Machine-learning estimates, not calculations

compound & symmetry & case & theory & remark & result \\
\hline
bixbyite In2O3 & No. 206 & (Fe(In)–F(O)) defect complex & surrogate HSE06 & - & binding energy (positive if they attract) (between neutral defects) 0.79 eV \\
baddeleyite (ZrO2) & - & (N(O)–Ag(Zr)) defect complex & ML-predicted HSE06 & shallow levels aren't counted & transition level above valence band (-2/-4) 2.81 eV \\
hexagonal GaN & - & (Be(i)–Sr(Ga)) defect complex & ML-estimated HSE06 & - & binding energy (positive if they attract) (Fermi level at the conduction band's bottom) 1.54 eV \\
monoclinic HfO2 & - & (N(i)–Re(Hf)) defect complex & ML-HSE06 & - & binding energy (positive if they attract) (Re_Hf(+3) + N_i(+3) → Re_Hf–N_i(+6)) -1.76 eV \\
θ-Al2O3 & - & (Sn(Al)–Mg(Al)) defect complex & estimated HSE06 & - & binding energy (positive if they attract) (Mg_Al(-1) + Sn_Al(-1) → Mg_Al–Sn_Al(-2)) -0.3 eV \\
wurtzite ZnO & P63mc & In on Zn's site next to interstitial K & ML-estimated HSE06 & - & binding energy (positive if they attract) (Fermi level at the conduction band's bottom) -0.48 eV \\
3C-SiC & - & (Be(i)–Sc(C)) defect complex & ML-HSE06 & shallow levels aren't counted & transition level above valence band (+2/+1) 0.56 eV \\
tetragonal TiO2 & No. 141 & diffusion of interstitial Fe, anatase, +2 charge state & ML-estimated r2SCAN & - & migration barrier 0.8 eV \\
diamond-cubic Ge & No. 227 & (Cu(i)–As(Ge)) defect complex & ML-predicted HSE06 & - & binding energy (positive if they attract) (As_Ge(+1) + Cu_i(+1) → As_Ge–Cu_i(+2)) -0.3 eV \\
w-AlN & - & (Co(i)–Ca(Al)) defect complex & ML-HSE06 & shallow levels aren't counted & transition level above valence band (0/-1) 5.03 eV \\
β-Ga2O3 & - & (Ga(i)–F(i)) defect complex & ML-HSE06 & - & binding energy (positive if they attract) (F_i(-1) + Ga_i(+1) → F_i–Ga_i(0)) 0.88 eV \\
zinc-blende GaP & F-43m & vacancy of Ga next to interstitial Fe & ML-predicted HSE06 & shallow levels aren't counted & transition level above valence band (-1/-2) 0.98 eV \\
cubic MgO & No. 225 & (H(i)–Sc(Mg)) defect complex & estimated HSE06 & - & binding energy (positive if they attract) (Sc_Mg(+1) + H_i(+1) → Sc_Mg–H_i(+2)) -0.45 eV \\
rutile SnO2 & - & (Co(i)–In(Sn)) defect complex & surrogate HSE06 & shallow levels aren't counted & transition level above valence band (+2/+1) 0.84 eV \\
diamond cubic Si & No. 227 & (Sn(Si)–Au(Si)) defect complex & ML-HSE06 & - & binding energy (positive if they attract) (Au_Si(+1) + Sn_Si(0) → Au_Si–Sn_Si(+1)) 0.29 eV \\
HfZrO4 & Pc & Sb on Zr's site next to Sr on Hf's site, an ordered alloy & ML-HSE06 & shallow levels aren't counted & transition level above valence band (-1/-3) 4.2 eV \\
A-La2O3 & - & (I(O)–C(La)) defect complex & ML-estimated HSE06 & shallow levels aren't counted & transition level below conduction band (-4/-5) 0.23 eV \\
hexagonal WSe2 & No. 194 & diffusion of interstitial vanadium, bulk 2H, neutral & estimated HSE06 & - & migration barrier 1.47 eV \\
cubic Sc2O3 & Ia-3 & As on Sc's site next to a vacancy of Sc & ML-estimated HSE06 & shallow levels aren't counted & transition level below conduction band (-1/-3) 2 eV \\
β-Si3N4 & P63/m & Ta on Si's site next to interstitial C & ML-estimated HSE06 & shallow levels aren't counted & transition level above valence band (+1/0) 2.42 eV \\
bromellite (BeO) & - & (C(O)–B(Be)) defect complex & estimated HSE06 & - & binding energy (positive if they attract) (B_Be(-1) + C_O(-2) → B_Be–C_O(-3)) 0.44 eV \\
h-BN & - & (Si(B)–Re(B)) defect complex & ML-HSE06 & shallow levels aren't counted & transition level above valence band (+1/0) 2.97 eV \\
monoclinic InGaZnO4 & No. 10 & (Y(Zn)–Si(Zn)) defect complex, an ordered alloy & ML-HSE06 & - & binding energy (positive if they attract) (Si_Zn(+2) + Y_Zn(+1) → Si_Zn–Y_Zn(+3)) -0.47 eV \\
quartz (SiO2) & No. 154 & (Fe(i)–V(O)) defect complex & estimated HSE06 & shallow levels aren't counted & transition level below conduction band (+3/+2) 6.99 eV \\